Predictions of a model fitted to DFT for known or invented materials (not first-principles results)

Formula; Method; Valence offset (film less substrate) [eV]
CaF2 (111) deposited on BiTaO4 (010); ML-r2SCAN+rVV10 with HSE06 band edges; -3.69
P-3m1 MgBr2(0001) on R3m InSe(0001); ML-r2SCAN+rVV10 with HSE06 band edges; -2.27